# Estimates from a network trained on simulations for possibly hypothetical materials (not simulated directly)

Ti$_{3}$MnGe$_{4}$ (space group Cmmm, orthorhombic) was studied in ML-r²SCAN, where its formation energy equals -0.49 eV/atom.
Within ML-r2SCAN+rVV10 with HSE06 band edges, the Os(10$\bar{1}$0)/1L-phosphorene contact (remark: this method failed a lab check) is found to have an electron barrier of 0.59 eV.
rhombohedral NaScO$_{2}$(10$\bar{1}$4) contacted by cubic AuZn(100) was studied in ML-r2SCAN+rVV10 with HSE06 band edges (remark: this method failed a lab check), where its electron barrier equals 1.94 eV.
Pt$_{2}$CaP$_{2}$ (space group I4/mmm, tetragonal) was studied in ML-LAK, where its estimated band gap equals 0.00 eV.